- SiS2(110) grown on PdHg(110): ML-r2SCAN+rVV10 shortest nearest-neighbour distance across the interface 2.72 Å
- hexagonal CdSe(10-10) grown on Lu2Ti2O7(100): ML-r2SCAN+rVV10 shortest nearest-neighbour distance across the interface 2.18 Å